Neural-network predictions for known or invented materials (not first-principles results):

According to ML-r2SCAN+U and HSE06, BaMg6Al6Ti2O20 [R-3] has an ε(0) of 14.
According to ML-HSE06 + SOC, In0.0625Ga0.9375As/GaAs0.75P0.25 on GaAs(001) (remark: this method failed a lab check) has a ΔE$_v$ (In$_{0.0625}$Ga$_{0.9375}$As relative to GaAs$_{0.75}$P$_{0.25}$) of 0.1 eV.
According to an ML model of the study of adsorption in HSE06+D4 (starting from r2SCAN+rVV10's structures), the (11-23) face of SiAt$_3$ [R-3m, no. 166] has a ΔE$_{ads}$(CO) at the HSE06-D4 level of -0.3 eV.
According to ML-HSE06, Cr on Hf's site in CaHfO3 [R-3] (remark: further charges may be stable) has a (-1/0) level relative to the valence band maximum of 2.3 eV.
According to ML-r2SCAN with HSE06 band edges, an oxygen-on-silicon antisite ($\mathrm{O_{Si}}$) in gadolinium disilicate [Fd-3m, no. 227] (remark: further charges may be stable) has a (0/+1) level relative to the valence band maximum of 1.3 eV.
At the ML-r2SCAN+rVV10 level, Ba2Zn2BiAsP2 [Cm] shows a modulus of rigidity of 28 GPa.
According to ML-r2SCAN+rVV10, a dilute Cr dopant in elemental antimony [R-3m, no. 166] has a solution enthalpy referenced to the pure solute element of 1.0 eV.
According to ML-r2SCAN, the (001) face of Ti$_3$Mo [P2$_1$/m, no. 11] has an adsorption energy of H$_2$O calculated with the r²SCAN functional of -0.9 eV.